Machine-learning estimates (not first-principles results):

ML-r2SCAN+rVV10 gives SrAu2Te2 (P4/nmm) an imaginary part of the interband dielectric function at 0.5 eV of 13.7.
ML-r2SCAN+rVV10 predicts that AgMg2BTe4 (I-42m, tetragonal) (300 K) has a frequency below which phonons contribute 50% of κ_L of 25.8 cm⁻¹.
ML-r2SCAN+rVV10 gives MnAlTe4 (C2/m, monoclinic) a bulk modulus B of 31 GPa.
ML-DFT (r2SCAN) predicts that Rb10Zn2Sb2WSe2S5 (I-4) has a F_vib including zero-point energy at 50 K of 19.3 meV per atom.
ML-DFT (r2SCAN) predicts that Ba2GaSn (I-4, tetragonal) has an imaginary part of the interband dielectric function at 1.25 eV of 15.3.
ML-DFT (r2SCAN) predicts that SrMg3GeN4 (Cm) has a predicted volume deformation potential of the minimum direct band gap of -4.45 eV.
ML-DFT (r2SCAN) gives SrBi(NdO3)2 (C2/c, monoclinic) a density of states at the Fermi level of 0.100 per eV per atom.
ML-DFT (r2SCAN) predicts that SrPt2Al5 (Immm) has an imaginary part of the interband dielectric function at 1.5 eV of 23.1.
ML-r2SCAN+U and HSE06 predicts that Ti2AsIrO8 (P-4m2, tetragonal) has a double refraction of 0.176.
ML-DFT (r2SCAN) gives V5Au4Pd (P4/mmm, tetragonal) a λ at the reflectance dip of 647 nm.
ML-r2SCAN and r2SCAN+rVV10 predicts that K2WS4 (Pnma, orthorhombic) has a double refraction of 0.050.
ML-DFT (r2SCAN) gives Sm(OH)2Br (Pnma, orthorhombic) a F_vib including zero-point energy at 50 K of 134.1 meV per atom.
ML-r2SCAN+rVV10 and r2SCAN gives Ag2MgHfTe4 (I-4, tetragonal) a binding energy of the electron polaron of 15 meV.
ML-DFT (r2SCAN) predicts that Sr2NdRhO5 (Cmc21) has a max. longitudinal piezo coefficient d of 24.3 pC/N.
ML-DFT (r2SCAN) gives Ir3PdO (Cmcm, orthorhombic) a Poisson coefficient of 0.333.
ML-DFT (r2SCAN) predicts that ZrNiGe2 (Cmcm) has a reflectance at 550 nm of 54.4 %.